These calculated values have been blurred a little, so none is exact

With approximate HSE06, we obtain for the V_O-V_O complex in α-quartz SiO2 (remark: v_O–v_O(+4) may not be converged) an energy gain upon v_O(+2) + v_O(+2) → v_O–v_O(+4) of 0.97 eV. With approximate HSE06, we obtain for Ba substituting for Hf paired with a C atom occupying an O site in monoclinic HfO2 (remark: the host may rearrange around Ba_Hf–C_O(+6); Ba_Hf–C_O(+6) may not be converged; the host may rearrange around Ba_Hf(0); the host may rearrange around C_O(+6); C_O(+6) may not be converged) a reaction energy gain for Ba_Hf(0) + C_O(+6) → Ba_Hf–C_O(+6) of 1.59 eV. Calculations on a vacancy of C next to a vacancy of C in 4H-SiC with approximate HSE06 yield a reaction energy gain for v_C(0) + v_C(0) → v_C–v_C(0) of 1.84 eV.